A fitted model's guesses for materials that may not exist (not calculations).

Crystal & Theory & Ideal work of separation (unrelaxed) [J/m²] \\
\hline
monolayer PdSe2 on Al(100) & ML-r2SCAN+rVV10 & 3.68 \\
monolayer arsenene on Ta(100) & ML-r2SCAN+rVV10 & 5.62 \\
monolayer BiOCl on Al(110) & ML-r2SCAN+rVV10 & 0.34 \\
single-layer WSSe (Se side down) supported on NiAl(110) & ML-r2SCAN+rVV10 & 0.45 \\
single-layer HfS2 supported on IrTe2 & ML-r2SCAN+rVV10 & 0.26 \\
single-layer PbI2 supported on Ti3C2Cl2 & ML-r2SCAN+rVV10 & 0.19 \\
single-layer BiOBr supported on CuZn(110) & ML-r2SCAN+rVV10 & 0.31 \\
single-layer SnO supported on TiTe2 & ML-r2SCAN+rVV10 & 0.22 \\
monolayer arsenene on Pt(111) & ML-r2SCAN+rVV10 & 1.91 \\
single-layer Sb2Te3 supported on Ru(10-11) & ML-r2SCAN+rVV10 & 3.01 \\
single-layer MoSe2 supported on Y(10-10) & ML-r2SCAN+rVV10 & 2.23 \\
single-layer h-BN supported on Mg(0001) & ML-r2SCAN+rVV10 & 0.19 \\